These calculated values have been blurred a little, so none is exact

When a complex of a substitutional boron impurity at the aluminum site and a substitutional oxygen impurity at the nitrogen site (B_{Al}–O_{N}) in 2H-aluminum nitride is calculated with approximate HSE06 hybrid DFT, the transition level above valence band (0/-1) is 5.51 eV.

We ran approximate HSE06 hybrid DFT on a complex of a substitutional sulfur impurity at the oxygen site and an oxygen interstitial (S_{O}–Oᵢ) in monoclinic hafnium dioxide (P2₁/c) (remark: S_O–O_i(+2) has rearranged away from the named sites; S_O–O_i(0) has rearranged away from the named sites) and found that its transition level above valence band (+2/0) is 3.04 eV.

We ran approximate HSE06 hybrid DFT on a complex of a substitutional carbon impurity at the oxygen site and lithium at an interstitial site (C_{O}–Liᵢ) in quartz (silicon dioxide) (P3₂21) and found that its binding energy (positive if they attract) (between neutral defects) is 3.95 eV.

When a complex of phosphorus on a lattice site and a carbon interstitial (P_{C}–Cᵢ) in C (carbon) (Fd3̄m) is calculated with approximate HSE06 hybrid DFT, the binding energy (positive if they attract) (Fermi level at the valence band's top) is -0.03 eV.

When C on Si's site next to interstitial N in diamond cubic Si (Fd-3m) is calculated with approximate HSE06 hybrid DFT, the transition level above valence band (0/-1) is 1.45 eV.

We ran approximate HSE06 hybrid DFT on diffusion of interstitial arsenic in tetragonal strontium titanium oxide (I4/mcm) (5+ charge state) and found that its migration barrier (in all three dimensions) is 1.63 eV.

We ran approximate HSE06 hybrid DFT on N on O's site next to N on O's site in hexagonal La2O3 (P-3m1) (remark: the host may rearrange around N_O(+2); the host may rearrange around N_O(+1); a level of N_O–N_O may be missing) and found that its binding energy (positive if they attract) (N_O(+1) + N_O(+2) → N_O–N_O(+3)) is 4.07 eV.

When a complex of a substitutional beryllium impurity at the gallium site and a substitutional indium impurity at the gallium site (Be_{Ga}–In_{Ga}) in wurtzite gallium(III) nitride (P6₃mc) is calculated with approximate HSE06 hybrid DFT, the binding energy (positive if they attract) (Be_Ga(0) + In_Ga(0) → Be_Ga–In_Ga(0)) is 0.55 eV.

When a complex of a substitutional lanthanum impurity at the zirconium site and a substitutional tungsten impurity at the hafnium site (La_{Zr}–W_{Hf}) in ordered Hf₀.₅Zr₀.₅O₂ (Pc) (an ordered alloy) is calculated with approximate HSE06 hybrid DFT (remark: some electrons of La_Zr–W_Hf(-5) may be the host's own; La_Zr–W_Hf(-5) may not be converged; some electrons of W_Hf(-4) may be the host's own), the binding energy (positive if they attract) (La_Zr(-1) + W_Hf(-4) → La_Zr–W_Hf(-5)) is -0.33 eV.

We ran approximate HSE06 hybrid DFT on Al on Si's site next to a vacancy of Si in 4H-SiC (P63mc) (remark: Al_Si–v_Si(-1) can rearrange into a lower defect; Al_Si–v_Si can rearrange into a lower defect; v_Si can rearrange into a lower defect) and found that its binding energy (positive if they attract) (Fermi level at mid-gap) is -0.37 eV.

We ran approximate HSE06 hybrid DFT on a complex of a beryllium-site vacancy and an oxygen-site vacancy (V_{Be}–V_{O}) in bromellite (beryllia) and found that its binding energy (positive if they attract) (Fermi level at mid-gap) is 2.5 eV.

We ran approximate HSE06 hybrid DFT on a complex of a substitutional carbon impurity at the oxygen site and a substitutional silicon impurity at the aluminum site (C_{O}–Si_{Al}) in corundum (aluminium oxide) and found that its transition level above valence band (+2/+1) is 2.49 eV.

When a complex of a substitutional titanium impurity at the gallium site and a substitutional zinc impurity at the gallium site (Ti_{Ga}–Zn_{Ga}) in monoclinic gallia is calculated with approximate HSE06 hybrid DFT, the binding energy (positive if they attract) (Ti_Ga(+1) + Zn_Ga(-1) → Ti_Ga–Zn_Ga(0)) is 0.86 eV.

We ran approximate r2SCAN meta-GGA on Ti migration by the interstitial mechanism in InGaAs2 (P-4m2) (ordered zinc-blende, charge +2, unpaired electrons: 2) and found that its migration barrier (within the (0 0 1) plane) is 0.72 eV.

When a complex of a substitutional nitrogen impurity at the oxygen site and hydrogen at an interstitial site (N_{O}–Hᵢ) in rhombohedral lanthanum aluminum oxide is calculated with approximate HSE06 hybrid DFT (remark: the host may rearrange around N_O–H_i(+2)), the transition level above valence band (+2/0) is 0.74 eV.

When a complex of a substitutional germanium impurity at the silicon site and a substitutional germanium impurity at the silicon site (Ge_{Si}–Ge_{Si}) in β-silicon nitride is calculated with approximate HSE06 hybrid DFT, the transition level above valence band (0/-2) is 5.35 eV.